ZrCr2 on Ga2AsP(001) / ML-r2SCAN with HSE06 band edges (remark: this method failed a lab check) / electron Schottky barrier 0.91 eV
Ag(111)/orthorhombic perovskite-type CaSnO3(001) / ML-r2SCAN+rVV10 with HSE06 band edges / electron Schottky barrier 0.91 eV
trirutile MgTa2O6, neutral Vac_O defect, oxygen chemical potential at its upper limit / ML-DFT (r2SCAN) / defect formation enthalpy ΔHf 6.73 eV
glassy Al–Si–O–N (23.3 at.% Al, 17.6 at.% Si, 37.3 at.% O and 21.9 at.% N) / ML-DFT (r2SCAN) (remark: a learned potential made the glass) / predicted energy gap including band tails 3.35 eV
cubic Ag3AuSe2 (No. 214), Cl_Se defect / ML-DD-RSH-CAM (remark: further charges may be stable) / E(+/0) - E_VBM 0.95 eV
glassy Hf–Y–Zr–O–N (15.5 at.% Hf, 14.3 at.% Y, 8.9 at.% Zr, 43.5 at.% O and 17.8 at.% N) / ML-r2SCAN+rVV10 (remark: a learned potential made the glass) / Young's modulus 134 GPa
Fe(110) on NaF(001) (rock salt structure) / ML-r2SCAN+rVV10 with HSE06 band edges / electron Schottky barrier 3.39 eV
Ba2O4ScSb3 (P-4m2) / ML-DFT (r2SCAN) / ħω_p 3.87 eV